# Values estimated by a neural network for materials that may not exist (not calculations)

We ran ML-r2SCAN+rVV10 on the tantalum titanium vanadium selenide Ta5Ti9V6Se40 (#166) and found that its imaginary part of the dielectric function at 633 nm is 10.1.

When the titanium copper aluminum germanide Ti3CuAl3Ge2 (#189) is calculated with ML-DFT (r2SCAN), the imaginary part of the dielectric function at 633 nm is 21.4.

We ran ML-DFT (r2SCAN) on ordered Mg0.5Zn0.5Ga (#139) and found that its imaginary part of the dielectric function at 633 nm is 32.0.

We ran ML-DFT (r2SCAN) on SrCaNiSn2 (P3m1) and found that its imaginary part of the dielectric function at 633 nm is 15.0.

When Er6W5Ga (Immm) is calculated with ML-DFT (r2SCAN), the imaginary part of the dielectric function at 633 nm is 19.3.

When CaHfAlInCu4 (P1) is calculated with ML-DFT (r2SCAN), the imaginary part of the dielectric function at 633 nm is 19.3.

When intermetallic Y2AlPt (#11) is calculated with ML-DFT (r2SCAN), the imaginary part of the dielectric function at 633 nm is 14.8.

We ran ML-DFT (r2SCAN) on Hf6Pd15Rh5WAu6 (#71) and found that its imaginary part of the dielectric function at 633 nm is 28.1.

When Fe4Ni3Pd (Pmma) is calculated with ML-DFT (r2SCAN), the imaginary part of the dielectric function at 633 nm is 26.7.

We ran ML-DFT (r2SCAN) on CaMgSn (P63/mmc) and found that its imaginary part of the dielectric function at 633 nm is 31.8.

When YHf2Mg2Zn6Cu9 (P1) is calculated with ML-DFT (r2SCAN), the imaginary part of the dielectric function at 633 nm is 16.0.

We ran ML-DFT (r2SCAN) on intermetallic Ca3Cu11 (#71) and found that its imaginary part of the dielectric function at 633 nm is 10.1.

We ran ML-DFT (r2SCAN) on intermetallic V6CoGa (#200) and found that its imaginary part of the dielectric function at 633 nm is 33.4.

When the yttrium palladium silicide Y2Pd5Si2 (#123) is calculated with ML-DFT (r2SCAN), the imaginary part of the dielectric function at 633 nm is 23.4.

When Sr3La3ZrTe8 (R-3m) is calculated with ML-r2SCAN+rVV10, the imaginary part of the dielectric function at 633 nm is 1.2.

We ran ML-DFT (r2SCAN) on the hafnium iron silicide Hf2Fe3Si (#194) and found that its imaginary part of the dielectric function at 633 nm is 27.5.

When Ni2N (C2/m) is calculated with ML-DFT (r2SCAN), the imaginary part of the dielectric function at 633 nm is 19.9.

We ran ML-DFT (r2SCAN) on Ti4ZnSi7 (I-4m2) and found that its imaginary part of the dielectric function at 633 nm is 23.9.

We ran ML-r2SCAN+rVV10 on BiSc5N4 (Immm) and found that its imaginary part of the dielectric function at 633 nm is 6.6.

We ran ML-DFT (r2SCAN) on intermetallic ScVZn2 (#225) and found that its imaginary part of the dielectric function at 633 nm is 19.5.

We ran ML-DFT (r2SCAN) on intermetallic Sc2TiGa (#123) and found that its imaginary part of the dielectric function at 633 nm is 18.7.

When Zn4Fe2Pd3Pt9Rh (#14) is calculated with ML-DFT (r2SCAN), the imaginary part of the dielectric function at 633 nm is 26.9.

When CaMn6Al8Ga10Ir2 (#12) is calculated with ML-DFT (r2SCAN), the imaginary part of the dielectric function at 633 nm is 24.4.

We ran ML-DFT (r2SCAN) on the aluminum boride Al4B (#68) and found that its imaginary part of the dielectric function at 633 nm is 35.3.

When the yttrium iridium germanide YIrGe2 (#63) is calculated with ML-DFT (r2SCAN), the imaginary part of the dielectric function at 633 nm is 13.6.

When the chromium silicide CrSi4 (#58) is calculated with ML-DFT (r2SCAN), the imaginary part of the dielectric function at 633 nm is 18.0.

We ran ML-DFT (r2SCAN) on the iridium copper germanide Ir3CuGe4 (#139) and found that its imaginary part of the dielectric function at 633 nm is 20.5.

We ran ML-DFT (r2SCAN) on the barium gold indium germanide Ba2Au3InGe4 (#71) and found that its imaginary part of the dielectric function at 633 nm is 17.0.

When the zirconium iron bismuth arsenide Zr9Fe4Bi12As3 (#194) is calculated with ML-DFT (r2SCAN), the imaginary part of the dielectric function at 633 nm is 23.2.

When Ti5Nb5P6 (Amm2) is calculated with ML-DFT (r2SCAN), the imaginary part of the dielectric function at 633 nm is 26.4.

We ran ML-DFT (r2SCAN) on Ca2Pt4Zr3Sb (P-4m2) and found that its imaginary part of the dielectric function at 633 nm is 14.7.

When Zn6Ge2OAs (#225) is calculated with ML-r2SCAN+rVV10, the imaginary part of the dielectric function at 633 nm is 13.2.